# Surrogate-model predictions for known or invented materials (not first-principles results)

Q: What does ML-DFT-r2SCAN give for cubic Mn$_{6}$Ga$_{2}$CN in Fm-3m, no. 225?
A: The ω$_{p}$ is 2.89 eV.

Q: What does ML-DFT-r2SCAN give for Ti4Fe8Zn3Al in Pm-3m?
A: The K$_{0}$ is 125 GPa.